Machine-learning estimates, not calculations

When interstitially diffusing Li carrying total charge +1 in WS2 (space group P63/mmc) (bulk 2H) is calculated with estimated r2SCAN, the migration barrier is 0.6 eV. We ran surrogate r2SCAN on interstitial Cr, q = +1 in zinc-blende ZnSe and found that its hopping barrier for long-range diffusion is 0.56 eV. When diffusing Ti interstitials, q = 0 in ZrO2 (monoclinic) is calculated with surrogate HSE06, the migration barrier is 2.36 eV. We ran ML-r2SCAN on B in interstitial configuration with charge +1 in Sc2O3 (space group Ia-3) (bixbyite) and found that its migration barrier is 1.48 eV.